Compound	Symmetry	Functional	Result
In4GeO8	C2/m	ML-r2SCAN	static k value 11.4
Na2InF5	Cmcm, orthorhombic	ML-r2SCAN	estimated bandgap energy 5.60 eV